Estimates from a network trained on simulations for known or invented materials (not calculations).

| compound | space group | method | magnetic moment per atom [μB per atom] |
|---|---|---|---|
| tetragonal ZnAl₁₄P₁₆ | I4̄2m | ML-r2SCANh | 0.000 |
| MgRh2Si2 | I4/mmm | ML-PBEsol | 0.000 |